Estimates from a network trained on simulations for materials that may not exist (not calculations):

crystal & space group & case & theory & remark & result \\
\hline
orthorhombic Si2CN4(100) grown on orthorhombic Ag2BaSnSe4(100), coincidence cell 2 & - & - & ML-r2SCAN+rVV10 with HSE06 band edges & - & valence offset (film less substrate) -2.52 eV \\
Zr$_{0.68}$Ge$_{0.18}$B$_{0.14}$ metallic glass & - & - & ML-DFT (r2SCAN) & a learned potential made the glass & density 6.36 g/cm³ \\
AgSr on top of a-Al$_{2}$O$_{3}$ & - & - & ML-DFT (r2SCAN) & a learned potential made the glass; this method failed a lab check & effective work function 3.28 eV \\
Hg$_{0.125}$Zn$_{0.375}$Cd$_{0.5}$S$_{0.4375}$Se$_{0.5625}$–In$_{0.6875}$Ga$_{0.3125}$As$_{0.5}$P$_{0.5}$ heterointerface, pseudomorphic on InP(001) & - & - & ML-HSE06 + spin-orbit coupling & this method failed a lab check & hole barrier from the first layer into the second -0.69 eV \\
ZrW2 on CdSe(0001) & - & - & ML-r2SCAN with HSE06 band edges & this method failed a lab check & electron barrier -0.55 eV \\
PtZn/AlN(000$\bar{1}$) metal-semiconductor junction & - & - & ML-r2SCAN with HSE06 band edges & this method failed a lab check & electron barrier 3.38 eV \\
XeF$_{4}$(10$\bar{2}$) [P2$_{1}$/c] grown on K$_{2}$HgO$_{2}$(101) [I4/mmm] & - & - & ML-r2SCAN+rVV10 & this method failed a lab check & work of separation 0.54 J/m² \\
Al$_{8}$SbN$_{7}$ & F$\bar{4}$3m & N and Sb on each other's sites, charge: 0 & ML-DFT (r2SCAN) & - & energy to exchange two nearby atoms 0.02 eV \\
WN/Ge(111) metal-semiconductor junction & - & - & ML-r2SCAN with HSE06 band edges & this method failed a lab check & electron barrier 0.46 eV \\
a-Se$_{0.42}$Ba$_{0.38}$Te$_{0.2}$ & - & - & ML-r2SCAN with HSE06's shift & a learned potential made the glass; this method failed a lab check & estimated Tauc gap 1.94 eV \\
amorphous Si64B36 oxynitride with 46% N & - & - & ML-r2SCAN with HSE06's shift & a learned potential made the glass; this method failed a lab check & estimated Tauc gap 5.13 eV \\
YAlWO$_{6}$ & P$\bar{3}$1c & antisite tungsten on the yttrium sublattice & ML-r2SCAN with HSE06 band edges & further charges may be stable & transition level above valence band (0/-1) 4.09 eV \\
DySb$_{2}$AsSe$_{5}$S & P2$_{1}$/m & - & ML-hybrid DFT (HSE06) & 4f levels left out & estimated band gap 0.96 eV \\
monolayer WS2 on Sb(01-12) & - & - & ML-r2SCAN+rVV10 with HSE06 band edges & this method failed a lab check & electron barrier 0.52 eV \\
amorphous Zr0.9Sc0.1O1.95 on InAlAs2 & - & - & ML-r2SCAN with hybrid band edges & a learned potential made the glass; this method failed a lab check & electron barrier 1.35 eV \\
Ga3AlN4 & Cm & C on N's site & ML-hybrid DFT (HSE06) & further charges may be stable & transition level above valence band (0/-1) 1.01 eV \\
Rh$_{12}$GaB$_{6}$ & Im$\bar{3}$ & - & ML-DFT (r2SCAN) & - & phonon-limited resistivity at 300 K 79 μΩ cm \\
CsTiPS$_{5}$ & P$\bar{1}$ & - & ML-r2SCAN+rVV10 & - & hole mass 2.87 m_e \\
film of Fe(110) on LaPO$_{4}$(001) & - & - & ML-r2SCAN+rVV10 & this method failed a lab check & work of separation 1.05 J/m² \\
KBa$_{3}$Ce$_{2}$RuN$_{6}$ & P6$_{3}$/m & neutral missing nitrogen atom, N-rich conditions & ML-DFT (r2SCAN) & - & formation energy 1.43 eV \\
MgNi$_{3}$Ga$_{2}$ & P4/mmm & - & ML-hybrid DFT (HSE06) & - & estimated band gap 0.00 eV \\
film of Zn(0001) on Ta-terminated Ta$_{2}$N(10$\bar{1}$1) & - & - & ML-r2SCAN+rVV10 & this method failed a lab check & work of separation 3.40 J/m² \\
Pt4Au3Mg & I4/mmm & - & ML-r2SCAN+rVV10 & - & shear modulus 51 GPa \\
Mg2IrSbO6 & C2/m & - & ML-DFT (r2SCAN) & - & static dielectric constant 11.4 \\